# Estimates from a network trained on simulations

ML-r2SCAN run on Mg in Fm-3m, cubic, dilute Si impurity finished: heat of solution from its element = 0.09 eV
ML-HSE06 run on a-Si6As47Se47 (remark: a learned potential made the glass) finished: predicted gap without tail states = 2.16 eV
ML-HSE06 on a learned potential's paths run on RbHSeO4 in P212121, O migration by the vacancy mechanism, charge: -2, path: the easiest finished: migration barrier = 0.52 eV
ML-r2SCAN+rVV10 run on P21/c LaVO4(011) on Pm-3m ZrRh3(111) (remark: this method failed a lab check) finished: work of separation = 1.78 J/m²
ML-r2SCAN run on MnZnGe2O6 in C2/c, (110) surface finished: surface energy = 0.75 J/m²
ML-r2SCAN run on TaMg2Cu3O6 in C2/m, monoclinic, (010) surface plane finished: ionization potential = 4.28 eV
ML-r2SCAN with HSE06's shift run on a-(TiO2)0.734(Nb2O5)0.146(Bi2O3)0.12 (remark: a learned potential made the glass; this method failed a lab check) finished: predicted Tauc gap = 3.83 eV
ML-r2SCAN+rVV10 with HSE06 band edges run on film of orthorhombic LaCrO3(110) on hexagonal AlSb(11-20) finished: valence offset (film less substrate) = -2.41 eV
ML-r2SCAN+rVV10 with HSE06 band edges run on Sn(100)/LaPO4(010) interface finished: electron barrier = 3.54 eV
ML-r2SCAN run on Ni8Ca3LiO16 in Pm, monoclinic, neutral oxygen vacancy, O-rich limit finished: defect formation energy = 1.39 eV
ML-r2SCAN run on Ga8Fe4Tb in I4/mmm, tetragonal, (001) surface plane finished: surface energy = 1.35 J/m²
ML-HSE06 run on a-La24Ge8Te68 (remark: a learned potential made the glass) finished: predicted gap without tail states = 1.81 eV
ML-r2SCAN with HSE06's shift run on a-Si0.47Zn0.38B0.15O0.741N0.536 (remark: a learned potential made the glass; this method failed a lab check) finished: predicted Tauc gap = 3.99 eV
ML-r2SCAN run on Mg6C2N in P4_2/mnm, tetragonal finished: resistivity at 300 K = 26.4 μΩ cm
ML-r2SCAN run on RhCo2Mg3 in Pm, monoclinic finished: shear modulus = 45.1 GPa
ML-r2SCAN run on CrLa2N3 in C2/c, monoclinic, (11-2) surface plane finished: surface energy = 1.09 J/m²
ML-r2SCAN+rVV10 run on ZnBaF5 in Immm, orthorhombic, (103) surface plane finished: surface energy = 0.44 J/m²
ML-r2SCAN+rVV10 run on Bi4Na9RbK2 in R3, rhombohedral finished: energy of formation = -0.48 eV per atom
an ML model of a learned potential run on a-Si0.85Mg0.15O1.3N0.367 finished: density = 2.52 g/cm³
ML-r2SCAN with HSE06 band edges run on NiAs/4H-SiC(000-1) Schottky contact (remark: this method failed a lab check) finished: electron barrier = 1.39 eV
ML-HSE06 run on In5CuS8 in C2, monoclinic, sulfur self-interstitial (remark: further charges may be stable) finished: transition level above valence band (0/-1) = 1.39 eV
ML-HSE06 run on SrCaLa4Sc4O14 in P42/mnm, La on Sc's site (remark: further charges may be stable) finished: transition level above valence band (+1/0) = 0.65 eV
ML-r2SCAN run on Hg4CaYCu4Ga2O14 in C2 finished: bulk modulus = 128 GPa
ML-r2SCAN run on Sr8Ca2Y4Al6Rh in Amm2 finished: plasma frequency = 1.60 eV
ML-HSE06+SOC run on In0.5Al0.5P/ZnS0.375Te0.625 on Ge(110) (remark: this method failed a lab check) finished: hole barrier from the first layer into the second = -0.52 eV
ML-HSE06 run on SnHgRb2S4 in I-42m, tetragonal, (110) surface plane, from the bulk band edges finished: ionization potential = 4.20 eV
ML-PBEsol+SOC run on Se3In7 in Im-3m, cubic finished: resistivity at 300 K = 56 μΩ cm
ML-r2SCAN run on MgAl2ZnRh2Na2 in P-4m2, tetragonal, (101) surface plane finished: surface energy = 0.68 J/m²
ML-r2SCAN run on FeS2 in Pnnm, orthorhombic, (021) surface plane, from the bulk band edges finished: ionization potential = 5.37 eV
ML-HSE06 run on Ba3Ca9P2Ru3N14 in P-3m1 finished: electronic permittivity = 6.16
ML-r2SCAN run on MgZn2In3Al4SnSbN12 in P1, (101) surface finished: ionization potential = 5.15 eV
ML-r2SCAN run on amorphous Se76Bi24 oxide (remark: a learned potential made the glass) finished: static dielectric constant = 13.8